Machine-learning estimates for real and hypothetical materials (not simulated directly)

orthorhombic NPd$_{6}$In$_{6}$ (Immm, orthorhombic) by ML-r2SCAN => formation energy per atom -0.44 eV atom⁻¹
monoclinic Rb$_{3}$La$_{2}$V$_{3}$O$_{12}$ (C2/c, monoclinic), substitutional Y on the O site by ML-HSE06 (remark: further charges may be stable) => trap level E$_{t}$ − E$_{v}$ (+/0) 3.96 eV
junction between lead titanate and PbTi$_{0.75}$Ge$_{0.25}$O$_{3}$, (001) orientation, at the in-plane lattice constant of LaAl$_{0.5}$Ga$_{0.5}$O$_{3}$ by an ML model of a dielectric-dependent hybrid + spin-orbit coupling (remark: this method failed a lab check) => barrier height for electrons going from PbTiO$_{3}$ to PbTi$_{0.75}$Ge$_{0.25}$O$_{3}$ 0.08 eV
iridium(001) on a Hf-terminated strontium hafnate (010) substrate by ML-r²SCAN+rVV10 (remark: this method failed a lab check) => ideal work of separation 1.87 J/m2
glassy (SiO$_{2}$)$_{0.83}$(TiO$_{2}$)$_{0.12}$(CaO)$_{0.05}$ by ML-r²SCAN+rVV10 (remark: a learned potential made the glass) => formation energy per atom -3.02 eV atom⁻¹
P-3m1 MgO2H2(0001) on P21/m V2O5(001) by ML-r²SCAN+rVV10 with HSE06 band edges => barrier height for holes going from MgO$_{2}$H$_{2}$ to V$_{2}$O$_{5}$ 1.78 eV
glassy Sr$_{27}$P$_{11}$Te$_{19}$S$_{43}$ (at.%) by ML-r²SCAN+rVV10 (remark: a learned potential made the glass) => modulus of elasticity 26.9 GPa
Lu3Mo on amorphous Al2O3 by ML-r2SCAN (remark: a learned potential made the glass) => work of separation W$_{sep}$ without relaxation 3.72 J/m2